Surrogate-model predictions for known or invented materials (not first-principles results).

formula; space group; functional; bulk modulus [GPa]
ThRu2Os2As10P2; C2/m; ML-DFT-r2SCAN; 153
TaRhAu2; I-4m2; ML-DFT-r2SCAN; 223